compound & space group & system & functional & remark & result \\
\hline
Mg4ZrRu3O12 & R-3m & - & ML-r2SCAN and PBEsol+U & - & ε$_s$ 22 \\
In$_4$Pd$_2$Y$_5$ & Pbam & Va$_\text{Y}^{0}$, Y-rich & ML-r2SCAN meta-GGA & - & energy of formation 2.0 eV \\
ZrMn$_2$CP(010) surface & Cmcm & - & ML-r2SCAN meta-GGA & - & work function φ 4.4 eV \\
Mo$_2$O$_7$Zn & P2$_1$ & C$_\text{O}$, in the growth that favours it most & ML-r2SCAN with HSE06 band edges & further charges may be stable & E$_{form}$ (E$_F$ at midgap) 5.1 eV \\
AuSb$_2$Sr$_6$ & P4$_2$/mnm & vacancy-mediated strontium self-diffusion, path: the easiest & ML-r2SCAN on a learned potential's paths & - & E$_{mig}$ 0.6 eV \\
Ir$_5$Pt$_4$(301) slab & I4/mmm & - & ML-r2SCAN meta-GGA & - & energy of oxygen adsorption with the regularized-restored SCAN (r²SCAN) functional 0.4 eV \\
In0.4375Ga0.5625As0.25P0.75/AlAs0.75Sb0.25 on AlP0.375Sb0.625(001) & - & - & ML-HSE06+SOC & this method failed a lab check & CBM of AlAs$_{0.75}$Sb$_{0.25}$ relative to In$_{0.4375}$Ga$_{0.5625}$As$_{0.25}$P$_{0.75}$ 0.3 eV \\
amorphous Sb43Zr24Zn18B15 oxide & - & - & ML-r2SCAN meta-GGA & a learned potential made the glass & ε$_s$ 15 \\
a-La$_{16.1}$Ba$_{16.1}$Zr$_{9.1}$O$_{58.6}$ & - & - & ML-r2SCAN meta-GGA & a learned potential made the glass & ε$_s$ 20 \\
LaMgNaO$_6$Te & P2$_1$ & - & ML-r2SCAN meta-GGA & - & ε$_s$ 14 \\
Sc2SbP & P63/mmc & - & ML-r2SCAN meta-GGA & - & average linear thermal expansion coefficient at 300 K 11 10⁻⁶/K \\
AlFN$_2$O$_6$ & Fdd2 & - & ML-r2SCAN and r2SCAN+rVV10 & - & ε$_s$ 4.3 \\